Compound	Symmetry	Theory	Remark	Result
interface of GaN with Mg0.375Zn0.625O on a (0001) GaN substrate	-	ML-HSE06 with spin–orbit coupling	this method failed a lab check	valence band step from the second layer to the first layer 0.3 eV
Mg2Er/InP(110) Schottky contact	-	ML-DFT (r2SCAN)	-	interfacial energy σ -1.4 J/m2
Hf5RhP2	I4/mcm, No. 140	ML-DFT (r2SCAN)	-	predicted energy gap 0.0 eV
Rh(111) coating on Mo2C(111)	-	ML-r2SCAN+rVV10	this method failed a lab check	work of separation 4.3 J/m2
Sr3Au4Sn2	Imm2	ML-DFT (r2SCAN)	-	K0 54 GPa
TmTh2Pt2AgSn3	P-1	ML-DFT (r2SCAN)	-	lattice contribution to the thermal conductivity at 300 K (directional average, single isotope per element, r2SCAN + BTE) 2.8 W/(m K)
AgTe glass (atomic ratio Ag:Te = 5:95)	-	ML-r2SCAN+rVV10	a learned potential made the glass	E 22 GPa
ordered ZrSn0.25Ge0.75 (10-10)	P6_3/mmc, No. 194	ML-DFT (r2SCAN)	-	work function φ 4.1 eV
non-crystalline MoWAl (atomic ratio Mo:W:Al = 40:36:24)	-	ML-DFT (r2SCAN)	a learned potential made the glass; the modulus is about 15% above a fully relaxed glass's	E 190 GPa
Hf–Zr–Ta–Si–O glass (16.6 at.% Hf, 8.8 at.% Zr, 5.2 at.% Ta, 1.9 at.% Si and 67.5 at.% O)	-	ML-DFT (r2SCAN)	a learned potential made the glass	low-frequency dielectric constant 19
cubic KCl(100)/cubic MgS(100) heterojunction	-	ML-r2SCAN+rVV10 with HSE06 band edges	-	valence band step from the substrate to the film -2.4 eV
interface of Ba0.5Sr0.5HfO3 with SrSn0.5Ti0.5O3 on a (001) K0.5Ag0.5NbO3 substrate	-	an ML model of a dielectric-dependent hybrid with spin–orbit coupling	this method failed a lab check	valence band step from the second layer to the first layer -0.1 eV